Rough figures, taken from calculations and perturbed at random

Task: estimate the approximate r2SCAN result for the +2 state of interstitial Zr in HfO2 (space group P21/c) (monoclinic).
Answer: kinetic barrier to long-range diffusion (along [1 0 1]) 2.53 eV

Task: estimate the approximate r2SCAN result for the In_Ta–V_Ta complex in Ta (bcc).
Answer: energy barrier for diffusion (excluding formation) (in all three dimensions) 0.95 eV

Q: What does approximate r2SCAN give for interstitial Ca atoms in the +2 charge state in ZrO2 (space group P21/c) (monoclinic)?
A: The migration energy (within the (-1 0 2) plane) is 2.66 eV.

Q: What does approximate r2SCAN give for B hopping via vacancies in GaP (space group F-43m) (zinc-blende, on Ga's site, paired with a vacancy of Ga, charge -3) (remark: The lowest form's or the saddle's largest moves, in the smaller cell and then in HSE06, add up to over 0.8 Å, so HSE06's value is less sure)?
A: The migration barrier (in all three dimensions) is 3.44 eV.

Q: What does approximate r2SCAN give for zinc migration by the interstitial mechanism in MoS2 (space group P63/mmc) (bulk 2H, charge 0)?
A: The hopping barrier for long-range diffusion (within the (0 0 1) plane) is 1.17 eV.

Q: What does approximate r2SCAN give for Pt(i) carrying total charge +2 in SnO2 (space group P42/mnm) (rutile)?
A: The activation energy for migration (along [0 0 1]) is 1 eV.

Task: estimate the approximate HSE06 result for Ca hopping via vacancies in Al2O3 (space group C2/m) (θ-phase, on Al's site, paired with a vacancy of Al, charge -4) (remark: r2SCAN's barrier changed by +0.33 eV from the smaller supercell to the larger, so it may not be converged in the cell's size).
Answer: activation energy for migration (along [0 1 0]) 2.81 eV

Q: What does approximate r2SCAN give for Ti atom at an interstitial site in the +1 charge state in ZnS (space group F-43m) (zinc-blende, unpaired electrons: 3) (remark: If the spin changes on the way, to 1 unpaired electrons, the barrier in r2SCAN could be as low as 1.22 eV; If the spin changes on the way, to 1 unpaired electrons, the barrier in HSE06 could be as low as 1.34 eV)?
A: The activation energy for migration (in all three dimensions) is 1.25 eV.

Q: What does approximate HSE06 give for W_i, q = +2 in orthorhombic Si2N2O (unpaired electrons: 2) (remark: If the spin changes on the way, to 4 unpaired electrons, the barrier in r2SCAN could be as low as 0.76 eV; If the spin changes on the way, to 4 unpaired electrons, the barrier in HSE06 could be as low as 0.77 eV)?
A: The migration barrier (along [0 0 1]) is 0.98 eV.

Task: estimate the approximate r2SCAN result for La atom at an interstitial site carrying total charge +3 in ZnTe (zinc-blende) (remark: The r2SCAN search in the smaller supercell gave a path whose top lies 0.3 eV above this path's highest saddle in that same cell).
Answer: long-range migration barrier (in all three dimensions) 0.55 eV

Q: What does approximate r2SCAN give for F_int(-1) in Ga2O3 (β-phase)?
A: The migration enthalpy (along [0 1 0]) is 0.56 eV.

Task: estimate the approximate HSE06 result for the +3 state of As_i in GaN (space group P63mc) (wurtzite).
Answer: rate-limiting migration barrier (within the (0 0 1) plane) 0.64 eV